formula & space group & system & theory & remark & result \\
\hline
amorphous aluminum-chromium-nitrogen-hydrogen (67 at.% Al, 5 at.% Cr, 24 at.% N and 4 at.% H, mass density 2.392 g cm⁻³) & - & - & ML-r²SCAN+rVV10 & a learned potential made the glass & ΔE$_f$ -0.46 eV atom⁻¹ \\
Fm-3m KCl(100) on Fm-3m CdF2(111), fit 2 & - & - & ML-r²SCAN+rVV10 & this method failed a lab check & work of interfacial separation 0.37 J/m2 \\
Rb$_2$BeTiSe$_4$ & Fddd, #70 & - & ML-r²SCAN and r²SCAN+rVV10 & - & ε$_s$ 7.5 \\
Li3ScAs2 & P21/c & interstitial Sc, in the growth that favours it most & ML-r²SCAN with HSE06 band edges & further charges may be stable & formation energy with the Fermi level at midgap 1.59 eV \\
orthorhombic YInO$_3$ & - & - & ML-r²SCAN & - & m$_h$* 1.60 mₑ \\
La2SnTe & P2/m & - & ML-r²SCAN & - & bulk modulus K 50.7 GPa \\
Hf$_2$NbZn$_3$ & P4/mmm, #123 & - & ML-r²SCAN & - & bulk modulus K 132 GPa \\
BiZrS$_2$(10$\bar{1}$1) surface & R$\bar{3}$m, #166 & - & ML-r²SCAN+rVV10 & - & surface energy γ 0.59 J/m2 \\
amorphous Si79B21 oxynitride with 23% N & - & - & ML-r²SCAN with HSE06's shift & a learned potential made the glass; this method failed a lab check & estimated Tauc-plot optical bandgap 5.68 eV \\
amorphous Ti49La28Ta23 oxide & - & - & ML-r²SCAN+rVV10 & a learned potential made the glass & tensile modulus 100 GPa \\
Hf10RhSiSb4 & I422 & - & ML-r²SCAN & - & bulk modulus K 137 GPa \\
YMgGaGeAu2O9 & R3c & neutral O vacancy, O-rich & ML-r²SCAN & - & formation energy 2.25 eV \\
cubic SrHg(110) on an orthorhombic BiNbO$_4$(010) substrate & - & - & ML-r²SCAN+rVV10 & this method failed a lab check & work of interfacial separation 1.84 J/m2 \\
CdSe(11$\bar{2}$0) surface & P6$_3$mc, #186 & - & ML-r²SCAN & - & ΔE_C* (r2SCAN) 4.80 eV \\
CsCdP$_3$O$_9$ & Pnma, #62 & substitutional chlorine on the oxygen site (Cl$_\text{O}$), in the growth that favours it most & ML-r²SCAN with HSE06 band edges & further charges may be stable & formation energy with the Fermi level at midgap 1.43 eV \\
a-(Al$_{0.77}$La$_{0.23}$)$_2$O$_3$ & - & - & ML-r²SCAN with HSE06's shift & a learned potential made the glass; this method failed a lab check & estimated Tauc-plot optical bandgap 6.16 eV \\